Estimates for ideal, clean interfaces

ML-estimated r2SCAN+rVV10 run on Li(110) on MoB(110) (α-MoB structure) (remark: this method has passed no lab check, and failed one on pairs that react) finished: work of separation = 2.44 J/m²
ML-estimated r2SCAN+rVV10 run on MnAs(10-10) on TiRu(110) finished: work of separation = 2.82 J/m²
ML-estimated r2SCAN+rVV10 run on LaMg₃(100) on Cu(100) finished: work of separation = 2.29 J/m²
ML-estimated r2SCAN+rVV10 run on WC(11-20) on Pd₄S(110) finished: work of separation = 4.17 J/m²
ML-estimated r2SCAN+rVV10 run on ZrSe₂(0001) on Y₂GeO₅(20-1) finished: work of separation = 0.52 J/m²
ML-estimated r2SCAN+rVV10 run on YSe(100) on PdSi(011) finished: work of separation = 1.79 J/m²
ML-estimated r2SCAN+rVV10 run on NdB₆(111) on TmTl(111) finished: work of separation = 1.8 J/m²
ML-estimated r2SCAN+rVV10 run on TiSi₂(010) (C54 type) with a TiN(001) overlayer (remark: this method has passed no lab check, and failed one on pairs that react) finished: work of separation = 1.6 J/m²
ML-estimated r2SCAN+rVV10 run on Rb₂Se₃(010) on LaRhO₃(100) finished: work of separation = 0.73 J/m²
ML-estimated r2SCAN+rVV10 run on P4/mmm MnPt(110) on Fm-3m BaO(100) (remark: this method failed a lab check: work of separation) finished: work of separation = 1.2 J/m²
ML-estimated r2SCAN+rVV10 run on LaGaO₃(001) on ScPdSb(110) finished: work of separation = 1.66 J/m²
ML-estimated r2SCAN+rVV10 run on Cmc21 WP2(010) on Fm-3m TaC(100) finished: work of separation = 1.48 J/m²